{"formula": "monoclinic AgMg(SO₄)F·2H₂O", "sg": "P2₁/m", "xc": "ML-HSE", "predicted bandgap [eV]": 5.01}
{"formula": "C7H6ClNO5", "sg": "P-1", "xc": "ML-r2SCAN+rVV10", "m_h [m_0]": 8.8}
{"formula": "tetragonal RbSbS₂", "sg": "P4₂/m", "xc": "ML-HSE", "predicted bandgap [eV]": 2.58}
{"formula": "triclinic CrZn₃Hg₈Te₁₂", "sg": "P1", "case": "(101) surface", "xc": "ML-r2SCAN+rVV10", "γ_surf [J/m^2]": 0.34}
{"formula": "GaN–In₀.₁₈₇₅Al₀.₂₅Ga₀.₅₆₂₅N heterointerface on AlN(0001)", "xc": "ML-HSE06 + spin-orbit coupling", "remark": "this method failed a lab check", "conduction band discontinuity ΔE_c (positive if higher in In₀.₁₈₇₅Al₀.₂₅Ga₀.₅₆₂₅N) [eV]": -0.31}
{"formula": "cubic GaScF₆", "sg": "Fm3̄m", "case": "(331) surface, from the bulk band edges", "xc": "ML-r²SCAN", "ionization potential (IP) [eV]": 11.32}
{"formula": "GeSn2O4", "sg": "P42/mbc", "case": "Cl on O's site", "xc": "ML-r2SCAN with HSE06 band edges", "remark": "further charges may be stable", "E(+1/0) - E_VBM [eV]": 2.00}
{"formula": "monoclinic GaAu₃K₃", "sg": "C2/m", "xc": "ML-r²SCAN", "E_form [eV per atom]": -0.35}
{"formula": "orthorhombic Sn₄Cu₄Y₃", "sg": "Immm", "xc": "ML-GGA-PBEsol", "predicted bandgap [eV]": 0.00}
{"formula": "orthorhombic La₅Se₂", "sg": "Cmcm", "case": "(010) surface", "xc": "ML-GGA-PBEsol", "γ_surf [J/m^2]": 0.74}
{"formula": "YB₁₂ on top of 3C-SiC(001)", "xc": "ML-r²SCAN", "interfacial energy [J/m^2]": 2.07}
{"formula": "KSrNiO4", "sg": "P4/nmm", "xc": "ML-r²SCAN", "E_form [eV per atom]": -1.58}
{"formula": "a-Ta₁₆.₄Zr₆.₉In₅.₇Hf₂.₅O₆₈.₅", "xc": "ML-r2SCAN+rVV10", "remark": "a learned potential made the glass", "formation energy [eV per atom]": -3.06}
{"formula": "amorphous LaNbO4 on GaN", "xc": "ML-r2SCAN with hybrid band edges", "remark": "a learned potential made the glass; this method failed a lab check", "CBO (LaNbO₄ relative to GaN) [eV]": 1.39}
{"formula": "AlₓGa₁₋ₓAs (x = 0.125)–Si₁₋ₓGeₓ (x = 0.875) heterointerface on GaAs(001)", "xc": "ML-HSE06 + spin-orbit coupling", "remark": "this method failed a lab check", "valence band discontinuity ΔE_v (positive if higher in Al₀.₁₂₅Ga₀.₈₇₅As) [eV]": -0.56}
{"formula": "K(110) (Im3̄m) deposited on Sc₂O₃(110) (Ia3̄)", "xc": "ML-r2SCAN+rVV10", "remark": "this method failed a lab check", "work of separation per unit area [J/m^2]": 0.51}